Predictions of a model fitted to DFT for real and hypothetical materials (not simulated directly).

Calculations on Ba4MnGe3Se5 in R-3 with ML-r²SCAN+rVV10 yield a predicted energy gap including spin-orbit interaction of 1.2 eV.
With ML-DFT (r2SCAN), we obtain for ScHf₅Ba₂ in Fmm2, orthorhombic a predicted energy gap including spin-orbit interaction of 0.0 eV.
Calculations on MgNi₄O₅ in P3m1, trigonal with ML-GW (G0W0@r²SCAN) yield a predicted energy gap including spin-orbit interaction of 3.4 eV.
With ML-GW (G0W0@r²SCAN), we obtain for Mg2CdO3 in P-3m1 a predicted energy gap including spin-orbit interaction of 4.4 eV.
With ML-hybrid DFT (HSE06), we obtain for Y₈In₈FeBi₆ in C2, monoclinic a predicted energy gap including spin-orbit interaction of 0.0 eV.
Calculations on Rb2HfH6 in P-62m with ML-hybrid DFT (HSE06) yield a predicted energy gap including spin-orbit interaction of 4.7 eV.
With ML-hybrid DFT (HSE06), we obtain for C₇H₄CuNS₂ in P4̄, tetragonal a predicted energy gap including spin-orbit interaction of 2.4 eV.
With ML-hybrid DFT (HSE06), we obtain for AgNbF₆ in R3̄m, rhombohedral a predicted energy gap including spin-orbit interaction of 4.8 eV.